Estimates, from a fitted model

# ML-estimated band gap [eV]; ML-estimated average volume per atom [Å³]
SnCrTe₃ | 0.20 29
In2CdS3.92O0.08 | 2.31 22
Ga₂SiSnS₆ (Fdd2) | 2.35 23
Cr₂BeS₄ | 1.53 16.4
SnRb₂As₂Se₉ | 1.60 30
CoEuSm₂O₅ | 1.84 13.5
Bi₀.₀₂₃Cr₁.₈₅₂Mn₀.₁₅Se₃ | 0.79 20
Ag₂Nb₄Se₄O₁₉ | 3.03 14.0